ML-r2SCAN gives tetragonal AlAg4Mg5 (P4/mmm) a Debye sound velocity vD of 2.59 km/s.

ML-r2SCAN predicts that hexagonal Hf4C2SeS (P-6m2) has a Debye sound velocity vD of 3.67 km/s.

ML-r2SCAN+rVV10 gives YTe (P63/mmc) a Debye sound velocity vD of 2.61 km/s.

ML-r2SCAN predicts that tetragonal PtIr2Sc3SrNa8 (P4/mmm) has a Debye sound velocity vD of 1.90 km/s.

ML-r2SCAN predicts that tetragonal GaBa2O3F (P4/nmm) has a Debye sound velocity vD of 2.91 km/s.

ML-r2SCAN gives Y3Au4In7 (Pmmn) a Debye sound velocity vD of 2.07 km/s.

ML-r2SCAN predicts that tetragonal Rh4HfY3 (P4/mmm) has a Debye sound velocity vD of 2.29 km/s.

ML-r2SCAN+rVV10 predicts that triclinic C8H20I2CoO6 (P-1) has a Debye sound velocity vD of 2.02 km/s.

ML-r2SCAN gives tetragonal Cu2Ti3 (P4/mmm) a Debye sound velocity vD of 3.32 km/s.

ML-r2SCAN gives Ga4Co2Ni6Rh3W5 (P4/nmm) a Debye sound velocity vD of 3.14 km/s.

ML-r2SCAN gives tetragonal LaNdSb (I4/mmm) a Debye sound velocity vD of 2.30 km/s.

ML-r2SCAN predicts that Ca3B4RhAu (P-3m1) has a Debye sound velocity vD of 3.43 km/s.

ML-r2SCAN+rVV10 predicts that K2NaAlAs2 (Ibam) has a Debye sound velocity vD of 2.66 km/s.

ML-r2SCAN predicts that monoclinic Sn5Ni2Mg4 (P2/m) has a Debye sound velocity vD of 2.20 km/s.

ML-r2SCAN predicts that cubic TcMnCrSi (F-43m) has a Debye sound velocity vD of 4.40 km/s.

ML-r2SCAN predicts that LaPd2Pt3 (P6/mmm) has a Debye sound velocity vD of 2.47 km/s.

ML-r2SCAN gives tetragonal La4OZn3 (P4/mmm) a Debye sound velocity vD of 2.28 km/s.

ML-r2SCAN gives tetragonal Ge5Te4 (I4/m) a Debye sound velocity vD of 2.14 km/s.

ML-r2SCAN gives trigonal Sc2N3 (P-3m1) a Debye sound velocity vD of 4.52 km/s.

ML-r2SCAN gives YHf3Zn4 (Pmmm) a Debye sound velocity vD of 2.49 km/s.

ML-r2SCAN gives monoclinic CaInTi4 (C2/m) a Debye sound velocity vD of 3.28 km/s.

ML-r2SCAN gives tetragonal Ga3Zn3TiHf (P4/mmm) a Debye sound velocity vD of 3.31 km/s.

ML-r2SCAN gives monoclinic Au18Pt5Pd3Ti4 (C2) a Debye sound velocity vD of 1.86 km/s.

ML-r2SCAN gives cubic MgCu4Sc (F-43m) a Debye sound velocity vD of 3.36 km/s.

ML-r2SCAN gives monoclinic Sr5Sb2O10 (Cc) a Debye sound velocity vD of 3.32 km/s.

ML-r2SCAN gives Zn6Sn3SbTe15 (P63/mmc) a Debye sound velocity vD of 1.79 km/s.

ML-r2SCAN gives Hf4TlC3Bi (P1) a Debye sound velocity vD of 2.59 km/s.

ML-r2SCAN+rVV10 predicts that monoclinic La4AsTe4 (C2/m) has a Debye sound velocity vD of 2.27 km/s.

ML-r2SCAN gives tetragonal Ir6TaSc (P4/mmm) a Debye sound velocity vD of 3.36 km/s.

ML-r2SCAN predicts that SrLa3Si6Ge2Pt8 (Cm) has a Debye sound velocity vD of 2.47 km/s.

ML-r2SCAN gives hexagonal InSc4C2Sb (P-6m2) a Debye sound velocity vD of 3.92 km/s.

ML-r2SCAN predicts that triclinic CsSe3S3 (P-1) has a Debye sound velocity vD of 1.48 km/s.